Estimates for ideal, clean interfaces

compound	theory	remark	work per unit area to separate the interface into two free surfaces [J m-2]
titanium disilicide (001) (Cmcm) on top of monoclinic Zn3Mo2O9(101)	ML-r2SCAN+rVV10	this method failed a lab check: work of separation	0.93